tetragonal Ga2 Mo1 Pt3 Ta2 Zn1 [I4/mmm] by ML-DFT-r2SCAN => ρ(300 K) 31 μΩ·cm
Tm5Mg24Fe3 [I-4] by ML-DFT-r2SCAN => ρ(300 K) 56 μΩ·cm
cubic Al4 Cu5 Ni3 Sc1 Y1 [Im-3m] by ML-DFT-r2SCAN => ρ(300 K) 17 μΩ·cm
monoclinic Mg2 Pd2 Sn1 [C2/c] by ML-DFT-r2SCAN => ρ(300 K) 17 μΩ·cm
monoclinic Au1 Ga1 La4 [P21/m] by ML-PBEsol + spin-orbit coupling => ρ(300 K) 198 μΩ·cm
hexagonal Hg1 Ir1 Sm1 [P-62m] by ML-DFT-PBEsol => ρ(300 K) 53 μΩ·cm
cubic As6 Rh7 Zn4 [Im-3m] by ML-DFT-r2SCAN => ρ(300 K) 78 μΩ·cm
orthorhombic Ca2 Cu4 Ge4 Y1 [Immm] by ML-DFT-r2SCAN => ρ(300 K) 21 μΩ·cm